Estimates for ideal, clean interfaces

We ran ML-predicted r2SCAN+rVV10 on orthorhombic Ti$_3$B$_4$ (001) covered by cubic V$_3$Ge (111) and found that its work of separation is 4.31 J/m².

We ran ML-predicted r2SCAN+rVV10 on P-31m Ta2N(11-2-1) on P42/mnm TiO2(101) (remark: this method failed a lab check: work of separation) and found that its work of separation is 2.85 J/m².

When orthorhombic PtO$_2$ (110) covered by hexagonal MoP (10-10) is calculated with ML-predicted r2SCAN+rVV10 (remark: this method failed a lab check: work of separation), the work of separation is 3.1 J/m².

We ran ML-predicted r2SCAN+rVV10 on Ir (001)/tugarinovite-structured MoO$_2$ (−101) (remark: this method has passed no lab check, and failed one on pairs that react) and found that its work of separation is 2.41 J/m².

We ran ML-predicted r2SCAN+rVV10 on TiO$_2$ (100) (P4$_2$/mnm) covered by hexagonal close-packed Lu (0001) (remark: this method failed a lab check: work of separation) and found that its work of separation is 2.83 J/m².

We ran ML-predicted r2SCAN+rVV10 on CsCl-type HoRh (110) covered by tetragonal Ta$_2$Ni (211) and found that its work of separation is 3.7 J/m².

We ran ML-predicted r2SCAN+rVV10 on P42/mnm SnO2(100) on I4mm BaSrTi2O6(100) [perovskite (110)] and found that its work of separation is 2.01 J/m².

When Pm-3m TiTc(110) on Pm-3m VTc(110) is calculated with ML-predicted r2SCAN+rVV10, the work of separation is 6.54 J/m².

We ran ML-predicted r2SCAN+rVV10 on B2 HoHg (111) covered by hexagonal Nb$_5$N$_6$ (0001) and found that its work of separation is 3.34 J/m².

When Pm-3m Ti3InN(111) on Pn-3m Cu2O(111) is calculated with ML-predicted r2SCAN+rVV10 (remark: this method failed a lab check: work of separation), the work of separation is 4.31 J/m².

We ran ML-predicted r2SCAN+rVV10 on cubic GaP (111)A covered by hexagonal Zr$_5$Ge$_3$ (0001) (remark: this method failed a lab check: work of separation) and found that its work of separation is 2.82 J/m².

We ran ML-predicted r2SCAN+rVV10 on cubic YMg (110) covered by tetragonal Mo$_2$N (100) and found that its work of separation is 2.81 J/m².